Surrogate-model predictions for real and hypothetical materials (not first-principles results)

Task: estimate the ML-r2SCAN result for Ta12Lu4O35Se (No. 8) (remark: without LO-TO splitting).
Answer: highest Γ-point phonon frequency 938 cm^-1

Q: What does ML-r2SCAN give for ZrCrAgS4 (No. 10) (remark: without LO-TO splitting)?
A: The highest Γ-point phonon frequency is 346 cm^-1.

Q: What does ML-r2SCAN give for gallium tantalate (No. 12) (remark: without LO-TO splitting)?
A: The highest Γ-point phonon frequency is 935 cm^-1.

Q: What does ML-r2SCANh give for Ag8Ti3ZrBa4S16 (No. 2) (remark: without LO-TO splitting)?
A: The highest Γ-point phonon frequency is 430 cm^-1.

Task: estimate the ML-r2SCAN+rVV10 result for Ca3PI3 (No. 214) (remark: without LO-TO splitting).
Answer: highest Γ-point phonon frequency 290 cm^-1

Q: What does ML-r2SCAN give for GeIrS (No. 146) (remark: without LO-TO splitting)?
A: The highest Γ-point phonon frequency is 394 cm^-1.

Q: What does ML-r2SCAN+rVV10 give for BaDy2O4 (Pnma) (remark: without LO-TO splitting)?
A: The highest Γ-point phonon frequency is 585 cm^-1.

Task: estimate the ML-r2SCAN+rVV10 result for PbHg6Al8Te20 (I-4) (remark: without LO-TO splitting).
Answer: highest Γ-point phonon frequency 346 cm^-1

Q: What does ML-r2SCAN+rVV10 give for CdBaSiS4 (No. 13) (remark: without LO-TO splitting)?
A: The highest Γ-point phonon frequency is 566 cm^-1.

Q: What does ML-r2SCAN+rVV10 give for Sn2Co3ZnP4 (No. 36) (remark: without LO-TO splitting)?
A: The highest Γ-point phonon frequency is 405 cm^-1.

Task: estimate the ML-r2SCAN result for Zr5Be6SiSn3O24 (No. 4) (remark: without LO-TO splitting).
Answer: highest Γ-point phonon frequency 973 cm^-1

Q: What does ML-r2SCAN give for CuSm3SiTe7 (No. 173) (remark: without LO-TO splitting)?
A: The highest Γ-point phonon frequency is 369 cm^-1.

Task: estimate the ML-r2SCAN+rVV10 result for ZnCa2SbAs (No. 11) (remark: without LO-TO splitting).
Answer: highest Γ-point phonon frequency 283 cm^-1

Task: estimate the ML-r2SCAN+U result for CaFeO5As (No. 19) (remark: without LO-TO splitting).
Answer: highest Γ-point phonon frequency 895 cm^-1

Task: estimate the ML-HSE06 result for NbMoO3N (No. 29) (remark: without LO-TO splitting).
Answer: highest Γ-point phonon frequency 839 cm^-1

Q: What does ML-r2SCAN give for BaZrP2O8 (No. 2) (remark: without LO-TO splitting)?
A: The highest Γ-point phonon frequency is 1172 cm^-1.

Q: What does ML-r2SCAN give for Gd2LiRbS4 (No. 63) (remark: without LO-TO splitting)?
A: The highest Γ-point phonon frequency is 406 cm^-1.

Q: What does ML-r2SCAN give for CaPaBi2 (R-3m) (remark: without LO-TO splitting)?
A: The highest Γ-point phonon frequency is 165 cm^-1.

Q: What does ML-HSE06 give for TaMnO4 (No. 12) (remark: without LO-TO splitting)?
A: The highest Γ-point phonon frequency is 927 cm^-1.

Task: estimate the ML-r2SCAN result for Rh3Al (No. 221) (remark: without LO-TO splitting).
Answer: highest Γ-point phonon frequency 275 cm^-1

Task: estimate the ML-r2SCAN+rVV10 result for PbCsSb (No. 186) (remark: without LO-TO splitting).
Answer: highest Γ-point phonon frequency 150 cm^-1

Q: What does ML-r2SCAN give for InTa4ScSr2N10 (No. 4) (remark: without LO-TO splitting)?
A: The highest Γ-point phonon frequency is 916 cm^-1.

Task: estimate the ML-r2SCAN result for monoclinic lanthanum phosphate (remark: without LO-TO splitting).
Answer: highest Γ-point phonon frequency 1105 cm^-1

Q: What does ML-r2SCAN+rVV10 give for Cd2Hg2MgSe5 (No. 119) (remark: without LO-TO splitting)?
A: The highest Γ-point phonon frequency is 298 cm^-1.